Approximate values from a learned model for materials that may not exist (not first-principles results).

Cs2RbBi2TaV2O12 (31-2) surface [No. 15] | ML-PBEsol | specific surface energy 0.36 J m⁻²
amorphous Si30Te47Sb23 | ML-r2SCAN+rVV10 (remark: a learned potential made the glass) | formation energy per atom (E_form) 0.04 eV atom⁻¹
HfTeSe4 [No. 10] | ML-r2SCAN+rVV10 | bulk modulus 31.8 GPa
Pt(111) deposited on Li2SiO3(100) | ML-r2SCAN+rVV10 (remark: this method failed a lab check) | work of interfacial separation per unit area 0.61 J m⁻²
Pd2Si/InGaP2(001) | ML-r2SCAN with HSE06 band edges (remark: this method failed a lab check) | n-type Schottky barrier 0.96 eV
β-Ga2O3/β-AlInxGa1−xO3 (x = 0.25) heterojunction on β-Al0.75Ga1.25O3(010) | an ML model of a dielectric-dependent hybrid + spin-orbit coupling (remark: this method failed a lab check) | ΔEv (β-Ga2O3 relative to β-AlIn0.25Ga0.75O3) 0.06 eV
Ca3MgIrO6 [No. 167] | ML-r²SCAN (remark: without LO-TO splitting) | ω_max(Γ) 679 1/cm
K2RbBa6AlAsP5 [No. 156] | ML-r2SCAN+rVV10 | bulk modulus 28.5 GPa
Co4Si3 [R3c] | ML-PBEsol | formation energy -0.52 eV atom⁻¹
Zn4Cd5In4Te4Se11 [No. 2] | ML-r2SCAN+rVV10 | bulk modulus 41.7 GPa
Ga3Ag5S2 [No. 12] | ML-r²SCAN | bulk modulus 59 GPa
SrGaSb [No. 156] | ML-HSE06 | predicted band gap Eg 0.13 eV